ML estimates for known or invented materials (not calculations).

| compound | space group | case | theory | remark | result |
|---|---|---|---|---|---|
| Li(110) on BaO(001) (rock salt structure) | - | - | ML-r2SCAN+rVV10 | this method failed a lab check | ideal work of separation (W_sep) 0.7 J m-2 |
| Pt₃K₂S₄ | Fmmm | - | ML-r²SCAN | - | mh* 1.3 m0 |
| Bi(0001)/monolayer α-In₂Se₃ (octahedral In down) junction | - | - | ML-r2SCAN+rVV10 with HSE06 band edges | this method failed a lab check | n-SBH -0.4 eV |
| ZrScLuBaS₆ | I4̄ | - | ML-r²SCAN | - | enthalpy of formation -2.1 eV/atom |
| barium molybdate(VI) (BaMoO₄) | C2/m | - | ML-HSE | - | high-frequency relative permittivity 2.9 |
| SnBa₂Te₄ | P2₁/m | neutral Te monovacancy, Te-rich regime | ML-r2SCAN+rVV10 | - | formation energy E_f 0.9 eV |
| Be₂Sr₃Ba₄P₆ | I4/mmm | - | ML-r²SCAN | - | optical dielectric constant calculated with r2SCAN 7.6 |
| non-crystalline B₄₁Ni₄₀La₁₀W₉ | - | - | ML-r²SCAN | a learned potential made the glass | formation energy per atom -0.2 eV/atom |